Surrogate-model predictions

When a pair made of phosphorus substituting for hafnium and titanium substituting for hafnium in orthorhombic hafnia in Pca2₁, No. 29 is calculated with ML-DFT-HSE06, the pairing energy (positive if bound) for P_Hf• + Ti_Hf′ ⇌ (P_Hf-Ti_Hf)× is 0.44 eV.

We ran ML-estimated DFT-HSE06 on a pair made of gallium on the nitrogen site and oxygen substituting for nitrogen in hexagonal gallium(III) nitride and found that its pairing energy (positive if bound) for Ga_N•• + O_N• ⇌ (Ga_N-O_N)••• is -0.74 eV.